Estimates, from a fitted model

For each compound: ML-estimated θ_D [K]; ML-estimated bulk modulus [gigapascals]
Ti7Eu5Br2O2Re: 238 64
LuMn4Cu: 325 105
ZnMn6Sn6: 310 71
CuGeTe2: 213 47.6
Co2BeP2: 521 164
In3V3Pr2: 247 82
CoLaSb (Pnma, No. 62): 253 75
Os2Ga2Ce: 236 148